Machine-learning estimates (not calculations).

ML-r2SCAN with HSE06 band edges run on Sc6MoO12 [R-3], interstitial Mo, in the growth that favours it most (remark: further charges may be stable) finished: E_form (E_F at midgap) = -1.01 eV
ML-r2SCAN with HSE06 band edges run on ThOTe [P4/nmm], native O interstitial, Δμ at the growth limit of lowest defect ΔH_f (remark: further charges may be stable) finished: E_form (E_F at midgap) = 2.33 eV
ML-r2SCAN+rVV10 with HSE06 band edges run on Cl2TeSe2 [Immm], F-for-Cl substitution, Δμ at the growth limit of lowest defect ΔH_f (remark: further charges may be stable) finished: E_form (E_F at midgap) = 0.33 eV
ML-r2SCAN+rVV10 with HSE06 band edges run on AgGaTeSe [Cc], F-for-Se substitution, Δμ at the growth limit of lowest defect ΔH_f (remark: further charges may be stable) finished: E_form (E_F at midgap) = 1.64 eV
an ML model of the study of a defect (r2SCAN+rVV10, against HSE06's band edges) run on RhAsTe [P2_13], H at an interstitial site (remark: further charges may be stable) finished: defect formation enthalpy at mid-gap E_F under the growth conditions most favourable to the defect = 1.39 eV
ML-r2SCAN+rVV10 with HSE06 band edges run on Sr3Bi2Te2S4 [R-3m], missing Te atom, Δμ at the growth limit of lowest defect ΔH_f (remark: further charges may be stable) finished: E_form (E_F at midgap) = 1.15 eV
ML-r2SCAN+rVV10 with HSE06 band edges run on Cd2ZnTeSe2 [P3m1], missing Zn atom, Δμ at the growth limit of lowest defect ΔH_f (remark: further charges may be stable) finished: E_form (E_F at midgap) = 1.01 eV
ML-r2SCAN with HSE06 band edges run on NaHf2(AsO4)3 [R-3c], Fe on Na's site, in the growth that favours it most (remark: further charges may be stable) finished: E_form (E_F at midgap) = 1.84 eV
ML-r2SCAN with HSE06 band edges run on YTaO4 [C2/c], N-for-O substitution, Δμ at the growth limit of lowest defect ΔH_f (remark: further charges may be stable) finished: E_form (E_F at midgap) = 1.44 eV
ML-r2SCAN with HSE06 band edges run on Tb3ONSe2 [C2/m], Mg on Tb's site, in the growth that favours it most (remark: further charges may be stable) finished: E_form (E_F at midgap) = 1.28 eV
ML-r2SCAN+rVV10 with HSE06 band edges run on MnGa2Se2S2 [C2], missing Mn atom, Δμ at the growth limit of lowest defect ΔH_f (remark: further charges may be stable) finished: E_form (E_F at midgap) = 0.83 eV
ML-r2SCAN with HSE06 band edges run on Zn2SnSiAs4 [I-4], C-for-As substitution, Δμ at the growth limit of lowest defect ΔH_f (remark: further charges may be stable) finished: E_form (E_F at midgap) = 2.21 eV
ML-r2SCAN+rVV10 with HSE06 band edges run on Cd3HgTe4 [P-43m], missing Hg atom, Δμ at the growth limit of lowest defect ΔH_f (remark: further charges may be stable) finished: E_form (E_F at midgap) = 1.32 eV
ML-r2SCAN with HSE06 band edges run on Sr4RhTaO8 [Cmmm], La-for-Ta substitution, Δμ at the growth limit of lowest defect ΔH_f (remark: further charges may be stable) finished: E_form (E_F at midgap) = 0.81 eV
an ML model of the study of a defect (r2SCAN+rVV10, against HSE06's band edges, with one trapped carrier's self-interaction removed) run on In2ThI6 [P2_1/c], Te-for-I substitution (remark: further charges may be stable) finished: defect formation enthalpy at mid-gap E_F under the growth conditions most favourable to the defect = 0.44 eV
ML-r2SCAN+rVV10 with HSE06 band edges run on Al2SbP [I-42d], P-on-Sb antisite defect, Δμ at the growth limit of lowest defect ΔH_f (remark: further charges may be stable) finished: E_form (E_F at midgap) = 0.13 eV